The numbers that follow are not calculations or measurements: all are machine-learned estimates of what the specified method would give. Some random noise has been added.

In surrogate r2SCAN, the segregation energy (dopant energy at the best interface site minus that inside the semiconductor) associated with an interstitial B atom where Sr meets Si(001) (remark: an idealized interface) is -2.5 eV.
Property: interface segregation energy (referenced to the dopant inside the semiconductor, negative if the best interface site attracts it); system: an interstitial O atom at the interface between Au3Zn and Si(111) (remark: an idealized interface); surrogate r2SCAN value: about -0.2 eV.
Entry for Bi on a host lattice site at the junction of W and Ge(111) (remark: an idealized interface): surrogate r2SCAN segregation energy (dopant energy at the best interface site minus that inside the semiconductor) = -1.3 eV.
The surrogate r2SCAN number for the interfacial segregation energy (energy at the preferred interface site, taking the semiconductor interior as zero) of one Mn atom in an interstitial position at the interface of Si(111) with an overlayer of Mo (bcc) (remark: an idealized interface) is -1.6 eV.
[surrogate r2SCAN] The dopant segregation energy (best interface site relative to the semiconductor interior, negative if the interface is preferred) for interstitial Au placed at the ZrW2-on-Si(110) interface (remark: an idealized interface) is about -3.5 eV.
The surrogate r2SCAN data give the dopant segregation energy for an interstitial Ni atom located at the Si(001)/Nb (bcc) boundary (remark: an idealized interface) as about -1.92 eV.
